Approximate values from a learned model for possibly hypothetical materials (not first-principles results)

ML-r2SCAN+rVV10 predicts that triclinic Br3Cl3K8O [P-1, triclinic] has a mean electron effective mass of 0.48 m_e.
ML-r2SCAN+U predicts that monoclinic CaCo4O7Sc [Pm, monoclinic] has a mean electron effective mass of 8.1 m_e.
ML-r²SCAN gives BaAg3PdF12 [I422] a mean electron effective mass of 18.8 m_e.
ML-r2SCAN+rVV10 gives triclinic F12H14N4O8Rh2Se24 [P-1, triclinic] a mean electron effective mass of 2.71 m_e.
ML-r²SCAN gives tetragonal BeC4MnN4Se4 [I-4, tetragonal] a mean electron effective mass of 4.9 m_e.
ML-r2SCAN+rVV10 predicts that TlAuSnCl6 [P312] has a mean electron effective mass of 0.89 m_e.
ML-r2SCAN+rVV10 predicts that Cd3Ag2GeTe4S2 [Pnn2] has a mean electron effective mass of 0.124 m_e.
ML-r²SCAN predicts that monoclinic O10SiSn2Ti2 [Cc, monoclinic] has a mean electron effective mass of 2.58 m_e.
ML-r2SCAN+rVV10 gives trigonal Ba2H4Pd [P-3m1, trigonal] a mean electron effective mass of 0.73 m_e.
ML-r2SCAN+rVV10 gives triclinic C9H8Cl3NO2 [P-1, triclinic] a mean electron effective mass of 6.3 m_e.
ML-r²SCAN predicts that monoclinic Al3Ga4In2N9 [P21, monoclinic] has a mean electron effective mass of 0.226 m_e.
ML-r2SCAN+rVV10 gives monoclinic H2Si [P21/m, monoclinic] a mean electron effective mass of 0.57 m_e.
ML-r2SCAN+rVV10 predicts that triclinic Br48IrNp7Rb16 [P1, triclinic] has a mean electron effective mass of 25.8 m_e.
ML-r²SCAN predicts that monoclinic O33Ta12W [C2, monoclinic] has a mean electron effective mass of 0.98 m_e.
ML-r2SCAN+rVV10 gives triclinic Ca2GeInNiSe5Te [P-1, triclinic] a mean electron effective mass of 2.54 m_e.
ML-r2SCAN+rVV10 gives NiTcBr6 [P-31c] a mean electron effective mass of 7.2 m_e.
ML-r2SCAN+U+rVV10 predicts that CuCrTiO4 [P21] has a mean electron effective mass of 3.5 m_e.
ML-r²SCAN gives orthorhombic La2O13P4 [C2221, orthorhombic] a mean electron effective mass of 28 m_e.
ML-r2SCAN+rVV10 predicts that tetragonal CsP3Zn4 [P4/mmm, tetragonal] has a mean electron effective mass of 0.265 m_e.
ML-r²SCAN gives monoclinic BHLu16O55Zr15 [Pm, monoclinic] a mean electron effective mass of 3.4 m_e.
ML-r2SCAN+U predicts that monoclinic BiCoO6PtSr [Pc, monoclinic] has a mean electron effective mass of 3.6 m_e.
ML-r2SCAN+rVV10 gives monoclinic AgI12K3Tc2 [C2/m, monoclinic] a mean electron effective mass of 2.65 m_e.
ML-r2SCAN+rVV10 predicts that triclinic AgO9PdSr2Ta2 [P-1, triclinic] has a mean electron effective mass of 1.03 m_e.
ML-r²SCAN predicts that Ba14La7Pa7Nb2O47 [P1] has a mean electron effective mass of 29 m_e.